A fitted model's guesses for possibly hypothetical materials:

We ran ML-r2SCAN+rVV10 on a (100) slab of Ba2SnTe4 (space group Ama2) and found that its surface formation energy is 0.4 J/m^2.
We ran ML-r2SCAN on a (210) slab of Li7C4Br3 (space group I-4) and found that its surface formation energy is 0.3 J/m^2.